Estimates for ideal, clean interfaces

cubic HfW2(100)/tetragonal ZrO2(100) interface by ML-r2SCAN+rVV10 (remark: this method failed a lab check: work of separation) → work of separation 2.71 J/m²
P4/nmm SrHCl(001) on R-3m AgScO2(01-12) by ML-r2SCAN+rVV10 → work of separation 0.4 J/m²
cubic TbHg(100)/trigonal CaZn2As2(0001) interface by ML-r2SCAN+rVV10 (remark: this method failed a lab check: work of separation) → work of separation 2.02 J/m²
Fm-3m Pd(110) on Fm-3m LiI(100) by ML-r2SCAN+rVV10 (remark: this method failed a lab check: work of separation) → work of separation 1.07 J/m²
Ti(0001)/C54-structured TiSi2(010) interface by ML-r2SCAN+rVV10 (remark: this method has passed no lab check, and failed one on pairs that react) → work of separation 4.17 J/m²
I4/mmm In(101) on Im-3m Fe(100) by ML-r2SCAN+rVV10 → work of separation 2.76 J/m²
Hf(0001)/BaWO4(101) interface by ML-r2SCAN+rVV10 (remark: this method failed a lab check: a work of adhesion's change between two substrates) → work of separation 0.89 J/m²
Ir(001)/Ta2C(01−12) interface by ML-r2SCAN+rVV10 (remark: this method has passed no lab check, and failed one on pairs that react) → work of separation 5.51 J/m²
orthorhombic MoP2(010)/hexagonal GaS(0001) interface by ML-r2SCAN+rVV10 (remark: this method failed a lab check: work of separation) → work of separation 0.23 J/m²
Im-3m Fe(100) on Pm-3m TiIr3(111) by ML-r2SCAN+rVV10 → work of separation 4.61 J/m²
Li(110)/Mo2B(101) interface by ML-r2SCAN+rVV10 (remark: this method has passed no lab check, and failed one on pairs that react) → work of separation 2.29 J/m²
Pm-3m NbRh3(100) on Pnma LaAsTe(001) by ML-r2SCAN+rVV10 (remark: this method failed a lab check: work of separation) → work of separation 2.16 J/m²
cementite-type Cr3C(011)/loellingite FeAs2(010) interface by ML-r2SCAN+rVV10 (remark: this method failed a lab check: work of separation) → work of separation 3.17 J/m²
cubic Xe(111)/hexagonal WSe2(0001) interface by ML-r2SCAN+rVV10 → work of separation 0.16 J/m²
cubic ScS(100)/cubic FeRh(111) interface by ML-r2SCAN+rVV10 → work of separation 2.06 J/m²
P-3m1 Ni2In3(01-11) on P4/nmm PbBrF(001) by ML-r2SCAN+rVV10 (remark: this method failed a lab check: work of separation) → work of separation 0.34 J/m²
monoclinic LaVO4(010)/chalcopyrite MgGeAs2(110) interface by ML-r2SCAN+rVV10 → work of separation 0.9 J/m²
orthorhombic YGe3(010)/orthorhombic Pd3Te2(010) interface by ML-r2SCAN+rVV10 → work of separation 3.04 J/m²
cubic TiC(100)/tetragonal SrHCl(001) interface by ML-r2SCAN+rVV10 (remark: this method failed a lab check: work of separation) → work of separation 0.28 J/m²
tetragonal WB(001)/orthorhombic KCuO2(010) interface by ML-r2SCAN+rVV10 (remark: this method failed a lab check: work of separation) → work of separation 0.37 J/m²
PbFCl-type LaSF(001)/tetragonal Si3Ge(110) [diamond structure (100)] interface by ML-r2SCAN+rVV10 → work of separation 0.99 J/m²
rhombohedral BaGeF6(01-12)/rhombohedral ZnCO3(10-14) interface by ML-r2SCAN+rVV10 → work of separation 0.67 J/m²
Ni(001) on O-ended PdCoO2(0001) (delafossite structure) by ML-r2SCAN+rVV10 (remark: this method has passed no lab check, and failed one on pairs that react) → work of separation 4.23 J/m²
B2 TbMg(100)/rhombohedral CaCN2(01-12) interface by ML-r2SCAN+rVV10 (remark: this method failed a lab check: work of separation) → work of separation 1.12 J/m²
cubic Si(100)/trigonal MgBr2(0001) interface by ML-r2SCAN+rVV10 → work of separation 0.17 J/m²
hexagonal Ta2AlC(0001)/fcc Al(111) interface by ML-r2SCAN+rVV10 → work of separation 4.05 J/m²
tetragonal HfSiS(001)/orthorhombic CsCuO(010) interface by ML-r2SCAN+rVV10 (remark: this method failed a lab check: work of separation) → work of separation 0.32 J/m²
Li(110)/Hf-terminated HfB2(0001) interface by ML-r2SCAN+rVV10 (remark: this method has passed no lab check, and failed one on pairs that react) → work of separation 2.17 J/m²
cubic Ir(100)/orthorhombic Cu3Sn(021) interface by ML-r2SCAN+rVV10 → work of separation 3.86 J/m²
Pm-3m LaPd3(110) on P6/mmm TiB2(10-12) by ML-r2SCAN+rVV10 → work of separation 3.53 J/m²
orthorhombic Te2SO7(010)/trigonal La2O2Se(01-11) interface by ML-r2SCAN+rVV10 → work of separation 0.22 J/m²
hexagonal Sm(0001)/hexagonal WC(11-20) interface by ML-r2SCAN+rVV10 → work of separation 3.66 J/m²